# ML estimates for materials that may not exist

| compound | space group | case | theory | ionisation energy [eV] |
|---|---|---|---|---|
| tetragonal Cs₃Sr₃Ac₃OsBr₁₂ | I4mm, no. 107 | (116) surface | ML-r²SCAN+rVV10 | 3.26 |
| Lu2NiO4 | P21 | (10-2) surface | ML-r²SCAN | 4.61 |
| rhombohedral CsBa₄LuIr₂O₁₂ | R3̄m, no. 166 | (011̄5) surface | ML-r²SCAN | 4.27 |
| tetragonal GdNbO₄ | I4₁/amd, no. 141 | (101) surface | ML-r²SCAN | 5.98 |
| La2ZnCdAs2S2 | C2/c | (110) surface | ML-r²SCAN+rVV10 | 4.75 |
| trigonal ordered Mg₀.₅Cd₀.₅Se₀.₅S₀.₅ | P3m1, no. 156 | (112̄0) surface | ML-r²SCAN | 6.18 |
| monoclinic Li₄O(O₂) | C2/m, no. 12 | (100) surface | ML-r²SCAN | 3.96 |
| tetragonal Hg₂SiSe₄ | I4̄2m, no. 121 | (110) surface | ML-r²SCAN | 5.99 |
| Rb9Y2Ta3H2S14 | I-43m | (211) surface | ML-r²SCAN | 4.13 |
| monoclinic Sr₂Ca₄C₃O₁₂ | P2₁, no. 4 | (001) surface | ML-r²SCAN | 4.87 |
| CaIrO3 | R-3 | (0001) surface | ML-r²SCAN | 2.42 |
| orthorhombic K₂Cd₂(SO₄)₃ | - | (011) surface | ML-r²SCAN | 6.54 |
| monoclinic LiCrP₂S₇ | C2, no. 5 | (201) surface | ML-r²SCAN+rVV10 | 6.10 |
| trigonal Li₄Mg₂SiSe₂ | P3̄m1, no. 164 | (0001) surface | ML-r²SCAN | 2.89 |
| tetragonal BeHgSi₂N₄ | I4̄, no. 82 | (100) surface | ML-r²SCAN+rVV10 | 5.44 |
| monoclinic C₃H₃O₃F₄ | C2/c, no. 15 | (112) surface | ML-r²SCAN+rVV10 | 8.03 |